- K₂SrCd₂O₄ [C2/m]: ML-r²SCAN me* 0.42 m₀